Zr3Rh20F6 in Fm-3m was studied in ML-DFT (r2SCAN), where its G-modulus equals 82 GPa.
Within ML-r²SCAN+rVV10, Eu4GaTe2Ti in P2/m is found to have a G-modulus of 22.7 GPa.
MnNb2F12 in P-1 was studied in ML-r²SCAN+U+rVV10, where its G-modulus equals 13.8 GPa.
Ca4V8FeSn3O24 in P21 was studied in ML-r²SCAN+U, where its G-modulus equals 65 GPa.
Within ML-DFT (r2SCAN), RbZr5Ta2N8 in R-3m is found to have a G-modulus of 118 GPa.
In5Sn2B5S16 in I-4 was studied in ML-r²SCAN+rVV10, where its G-modulus equals 22.5 GPa.
Within ML-r²SCAN+rVV10, CaLaIn3S7 in P-1 is found to have a G-modulus of 19.6 GPa.
Within ML-DFT (r2SCAN), Sr3Ga in P63/m is found to have a G-modulus of 9.6 GPa.
Within ML-r²SCAN+rVV10, La6PtAs2 in P-62m is found to have a G-modulus of 23.5 GPa.
Rb2Te2O7 in R-3m was studied in ML-DFT (r2SCAN), where its G-modulus equals 72 GPa.
Li3SiSn2Au3 in Pnma was studied in ML-DFT (r2SCAN), where its G-modulus equals 24.2 GPa.
FeNi2Bi9O18 in C2 was studied in ML-r²SCAN+U, where its G-modulus equals 35.1 GPa.